Estimates for ideal, clean interfaces

Im-3m K(100) on Pm-3m LuMg(100) by ML-r²SCAN+rVV10 -> work of separation (WoS) 0.62 J/m^2